Compound, Space group, Functional, Average electron effective mass [m_0]
ScYGeBrCl, "P1, No. 1", ML-r²SCAN+rVV10, 0.54
C28H20ZnN8O12, "C2, No. 5", ML-r²SCAN+rVV10, 10.5
SrO2Br2, "C2/m, No. 12", ML-r²SCAN+rVV10, 12.1
AlBi7Si8O28, "C2, No. 5", ML-DFT-r2SCAN, 0.93